Q: What does ML-r2SCAN meta-GGA give for Yb2Li3Al in #69?
A: The B0 is 26.6 GPa.